Surrogate-model predictions

| formula | space group | system | theory | result |
|---|---|---|---|---|
| BN (boron nitride) | F-43m | Co_i diffusion, zinc-blende, singly positive | surrogate r2SCAN | migration barrier 1.32 eV |
| zinc-blende gallium phosphide | F-43m | Ga–C complex (Ga_i–C_P) | ML-predicted HSE06 | complex binding energy for C_P^{-} + Ga_i^{3+} ⇌ (C_P–Ga_i)^{2+} (> 0 is attractive) 1.55 eV |